Estimated by a model fitted to DFT

surrogate r2SCAN+rVV10 gives the interface between CuAu (101) and NaCl (110) (rock salt structure) (remark: this method failed a lab check: a work of adhesion's change between two substrates) a work of separation of 0.48 J/m².